* Fr₃H₂Cl (space group P3̄m1, No. 164): ML-r2SCAN with spin–orbit coupling r2SCAN gap with the coupling 2.70 eV
* C32H28Ag2Cl2N2O4 (space group P-1): ML-r2SCAN with spin–orbit coupling r2SCAN gap with the coupling 2.19 eV
* He2CaTiF6 (space group Fm-3m): ML-r2SCAN with spin–orbit coupling r2SCAN gap with the coupling 5.27 eV
* Rb2SeCl4 (space group I4/mmm): ML-r2SCAN with spin–orbit coupling r2SCAN gap with the coupling 2.45 eV
* PuSe2Br2 (space group C2/m): ML-r2SCAN with spin–orbit coupling r2SCAN gap with the coupling 0.44 eV
* ZnCuScTe₃ (space group P2₁/m, No. 11): ML-r2SCAN with spin–orbit coupling r2SCAN gap with the coupling 0.29 eV
* C₁₈H₃₂Br₈O₆PtS₄ (space group P1̄, No. 2): ML-r2SCAN with spin–orbit coupling r2SCAN gap with the coupling 1.56 eV
* Mg₄Ta₆Sn₂WO₂₄ (space group Fm3̄m, No. 225): ML-r2SCAN with spin–orbit coupling r2SCAN gap with the coupling 1.41 eV
* Li₃Hf₆P₁₁S₂N₂ (space group P1̄, No. 2): ML-r2SCAN with spin–orbit coupling r2SCAN gap with the coupling 0.36 eV
* Ba₄BiScMn₄O₁₅ (space group P1̄, No. 2): ML-r2SCAN with spin–orbit coupling r2SCAN gap with the coupling 1.86 eV
* SO3 (space group P21/c): ML-r2SCAN with spin–orbit coupling r2SCAN gap with the coupling 6.23 eV
* cesium cadmium chloride (space group Pm3̄m, No. 221): ML-r2SCAN with spin–orbit coupling r2SCAN gap with the coupling 2.39 eV
* ordered Cd₀.₄Zn₀.₆O (space group Pmn2₁, No. 31): ML-r2SCAN with spin–orbit coupling r2SCAN gap with the coupling 0.43 eV
* LiCa₂TaN₃F (space group Pbca, No. 61): ML-r2SCAN with spin–orbit coupling r2SCAN gap with the coupling 3.20 eV
* Cd2Ge2As3P (space group C2): ML-r2SCAN with spin–orbit coupling r2SCAN gap with the coupling 0.38 eV
* BaAg2Nb2O7 (space group I4/mmm): ML-r2SCAN with spin–orbit coupling r2SCAN gap with the coupling 1.20 eV